According to ML-r2SCAN meta-GGA, Pd₄AgZr (P4/mmm) has a bulk modulus of 161 GPa. According to ML-r2SCAN meta-GGA, CaIn4S7 (Pmn21) has a bulk modulus of 17.3 GPa. According to ML-r2SCAN meta-GGA, Cu₁₁Pd₃Pt₄Mn₆ (P2/m) has a bulk modulus of 162 GPa. According to ML-r²SCAN+rVV10, AgCu₈Ac₆Te₆S₇ (R3̄m) has a bulk modulus of 63 GPa. According to ML-r2SCAN meta-GGA, Bi₂PtPd₆ (C2/m) has a bulk modulus of 150 GPa. According to ML-r2SCAN meta-GGA, V₅Li₃O₈ (R3̄m) has a bulk modulus of 155 GPa. According to ML-r²SCAN+rVV10, ordered Y₂Se₂.₅Te₀.₅ (Imma) has a bulk modulus of 50.3 GPa. At the ML-r2SCAN meta-GGA level, MgAsTe (Pnma) shows a bulk modulus of 39.3 GPa. At the ML-r2SCAN meta-GGA level, ZnZr₄GeC₂ (P6̄m2) shows a bulk modulus of 136 GPa. At the ML-r2SCAN meta-GGA level, GaMg₄Si₆C₆N₉ (Pc) shows a bulk modulus of 158 GPa. At the ML-r2SCAN meta-GGA level, ZrGe₃ (Pmma) shows a bulk modulus of 104 GPa. At the ML-r2SCAN meta-GGA level, TlSr2ScV2O10 (P-1) shows a bulk modulus of 87 GPa.